Properties predicted by machine learning for possibly hypothetical materials:

ML-r²SCAN run on barium silicide Ba5Si3 in #130, (321) facet finished: γ_surf = 0.51 J/m2
ML-r²SCAN run on ordered Zr0.5Ti0.5As(10-13) surface in #186 finished: work function Φ = 3.70 eV